Surrogate-model predictions

Q: What does ML-estimated r²SCAN+rVV10 give for a film of lead(111) on strontium fluoride (110) (remark: this method failed a lab check: a work of adhesion's change between two substrates)?
A: The work of separation is 0.3 J/m².

Task: estimate the ML-estimated r²SCAN+rVV10 result for a film of copper(001) on YB-terminated yttrium diboride (11−21) (remark: this method has passed no lab check, and failed one on pairs that react).
Answer: work of separation 2.8 J/m²

Q: What does ML-estimated r²SCAN+rVV10 give for the yttrium scandate (001) (Pnma)/zinc fluoride (100) (P4$_2$/mnm) interface?
A: The work of separation is 2.3 J/m².

Q: What does ML-estimated r²SCAN+rVV10 give for the NdMg$_2$(111) (Fd-3m)/indium monoselenide (0001) (R3m) interface (remark: this method failed a lab check: work of separation)?
A: The work of separation is 1.7 J/m².

Q: What does ML-estimated r²SCAN+rVV10 give for Fm-3m Pt(100) on I4/mcm Hf2Ge(211)?
A: The work of separation is 5.6 J/m².

Task: estimate the ML-estimated r²SCAN+rVV10 result for the titanium(III) oxide (0001) (R-3c)/scandium monosulfide (100) (Fm-3m) interface.
Answer: work of separation 1.2 J/m²

Task: estimate the ML-estimated r²SCAN+rVV10 result for the zirconium(10-10) (P6$_3$/mmc)/cobalt digermanide (110) (Cmce) interface.
Answer: work of separation 3.8 J/m²

Task: estimate the ML-estimated r²SCAN+rVV10 result for P4mm BaTiO3(100) on Fm-3m MgS(100).
Answer: work of separation 0.9 J/m²

Q: What does ML-estimated r²SCAN+rVV10 give for the Na$_3$OCl(110) (Pm-3m)/RbDyO$_2$(10-14) (R-3m) interface?
A: The work of separation is 0.7 J/m².

Task: estimate the ML-estimated r²SCAN+rVV10 result for the gallium phosphide (110) (F-43m)/barium bromide (101) (Pnma) interface.
Answer: work of separation 0.5 J/m²

Task: estimate the ML-estimated r²SCAN+rVV10 result for P63/mmc YSF(0001) on Cmcm CaSO4(100).
Answer: work of separation 0.7 J/m²

Task: estimate the ML-estimated r²SCAN+rVV10 result for the Nb$_3$Al$_2$C(100) (P4$_1$32)/BaPd(010) (Cmcm) interface.
Answer: work of separation 1.8 J/m²

Q: What does ML-estimated r²SCAN+rVV10 give for the sodium bromide (110) (Fm-3m)/potassium tetrachloroplatinate (201) (P4/mmm) interface?
A: The work of separation is 0.2 J/m².

Task: estimate the ML-estimated r²SCAN+rVV10 result for the SrTl(110) (Pm-3m)/lanthanum gallate (100) (Pnma) interface (remark: this method failed a lab check: work of separation).
Answer: work of separation 1.6 J/m²

Q: What does ML-estimated r²SCAN+rVV10 give for Fm-3m Al(111) on R3m Ga3PO7(11-20) (remark: this method failed a lab check: work of separation)?
A: The work of separation is 2.4 J/m².

Task: estimate the ML-estimated r²SCAN+rVV10 result for the niobium gallium carbide (0001) (P6$_3$/mmc)/V$_3$Sn(111) (Pm-3n) interface.
Answer: work of separation 4.7 J/m²